Machine-learning estimates, not calculations

compound	space group	case	method	result
polar orthorhombic HfO2	-	nearest-neighbour configuration of an extra Co atom between lattice sites and a single Fe atom replacing Hf	ML-predicted HSE06	binding energy of the complex formed via Fe_Hf(-2) + Co_i(0) → Fe_Hf–Co_i(-2) 0.73 eV
zinc-blende SiGe	F-43m	complex of a germanium vacancy and an extra, interstitial iron atom, an ordered alloy	ML-estimated HSE06	binding energy (positive if they attract) (Fermi level at mid-gap) 1.92 eV
quartz (SiO2)	P3221	As on Si's site next to Te on O's site	ML-HSE06	binding energy associated with As_Si(-1) + Te_O(0) → As_Si–Te_O(-1) 1.43 eV
β-Si3N4	-	first-neighbour pair formed by Ta occupying one Si site and the Sn_Si substitutional defect	ML-estimated HSE06	defect-pair binding energy for Sn_Si(-2) + Ta_Si(-1) → Sn_Si–Ta_Si(-3) 0.04 eV
β-Ga2O3	C2/m	As on Ga's site next to Nb on Ga's site	surrogate HSE06	binding energy for As_Ga(+1) + Nb_Ga(+1) → As_Ga–Nb_Ga(+2) 0.27 eV
wurtzite GaN	P63mc	nearest-neighbor pair of a Re_Ga substitution and a Mn_Ga substitution	surrogate HSE06	binding energy in the neutral charge state 1.88 eV
3C-SiC	F-43m	Be_Si-Cl_Si pair	ML-predicted HSE06	binding energy (positive if they attract) (Fermi level at mid-gap) 2.52 eV
wurtzite ZnO	P63mc	nearest-neighbor pair of Y replacing a Zn atom and Y in place of one Zn atom	ML-predicted HSE06	binding energy (positive if they attract) (Y_Zn(+1) + Y_Zn(+1) → Y_Zn–Y_Zn(+2)) -0.44 eV
InGaZnO4	P2/m	Na on In's site next to Si on Ga's site, an ordered alloy	ML-estimated HSE06	stabilization energy of the pair in Na_In(0) + Si_Ga(+1) → Na_In–Si_Ga(+1) 0.32 eV
bixbyite Y2O3	-	substitutional C on the Y site immediately neighbouring Zn on the Y sublattice	surrogate HSE06	binding energy (positive if they attract) (C_Y(+1) + Zn_Y(-1) → C_Y–Zn_Y(0)) 1.07 eV
CuAu-I ordered InGaAs2	P-4m2	complex of B substituting for Ga and O on the As sublattice at nearest-neighbour separation, an ordered alloy	ML-HSE06	binding energy, neutral complex from neutral partners 0.03 eV
diamond cubic Si	Fd-3m	interstitial Fe next to interstitial vanadium (V, which isn't a vacancy)	ML-predicted HSE	pairing energy (energy released on pairing) for (Fe_i-vanadium_i)^{0} from Fe_i^{0} + vanadium_i^{0} 0.74 eV
monoclinic ZrO2	P21/c	Ba_Zr-Te_O complex	surrogate HSE06	fixed-charge binding energy (q = 0) 2.06 eV
wurtzite AlN	P63mc	Li at an Al site next to Sr on the Al site	estimated HSE06	binding energy of the complex formed via Li_Al(0) + Sr_Al(+1) → Li_Al–Sr_Al(+1) 1.75 eV
θ-Al2O3	-	N on O's site next to Zr on Al's site	ML-predicted HSE06	binding energy (positive if they attract) (Fermi level at the valence band's top) -1.61 eV
alpha-SnO	P4/nmm	Mn on Sn's site next to interstitial H	ML-predicted HSE06	binding energy for all-neutral constituents 0.69 eV
HfZrO4	Pc	W substituting for Zr beside a Li_Zr substitution, an ordered alloy	ML-estimated HSE06	binding energy for all-neutral constituents 4.75 eV
hexagonal La2O3	P-3m1	hafnium at a lanthanum site next to a carbon atom at an interstitial site	estimated HSE06	energy released by the reaction Hf_La(+1) + C_i(+2) → Hf_La–C_i(+3) 0.71 eV
rhombohedral LaAlO3	R-3c	Ba on the La site next to Mg replacing a La atom	estimated HSE06	complex binding energy, Ba_La(0) + Mg_La(+1) → Ba_La–Mg_La(+1) 0.9 eV
cassiterite (SnO2)	-	nearest-neighbour pair of a single S atom replacing O and P substituting for O	surrogate HSE06	binding energy (positive if they attract) (between neutral defects) 0.5 eV
zinc-blende InP	-	substitutional Ga on the P site and substitutional C on the P site side by side	surrogate HSE06	energy released by the reaction C_P(-1) + Ga_P(+2) → C_P–Ga_P(+1) 0.98 eV
alpha-Ge	-	first-neighbour pair formed by the Zn_Ge substitutional defect and the Cl interstitial	ML-predicted HSE06	neutral complex dissociation energy 1.66 eV
tungstenite (WS2)	P63/mmc	As on the S sublattice as a nearest neighbour of the Mg-on-W substitution	ML-predicted HSE06	binding energy associated with As_S(-1) + Mg_W(-1) → As_S–Mg_W(-2) 0.02 eV
quartz-type GeO2	-	Ga substituting for O next to an extra, interstitial H atom	estimated HSE06	binding energy (positive if they attract) (Ga_O(+1) + H_i(+1) → Ga_O–H_i(+2)) 0.21 eV
wurtzite BeO	-	1NN complex of P on the Be sublattice with one H atom in an interstitial position	ML-predicted HSE06	binding energy with the Fermi level at the conduction band's bottom 0.05 eV
cuprite Cu2O	-	La_Cu substitutional defect as a nearest neighbour of one H atom in an interstitial position	ML-predicted HSE06	binding energy with the Fermi level at mid-gap 1.03 eV
diamond	-	Te_C substitutional defect and the In_C substitutional defect on neighbouring sites	ML-HSE06	complex binding energy, In_C(-1) + Te_C(+1) → In_C–Te_C(0) 1.13 eV
zinc-blende GaAs	-	Se on As's site next to a vacancy of As	ML-HSE06	neutral complex dissociation energy 1.3 eV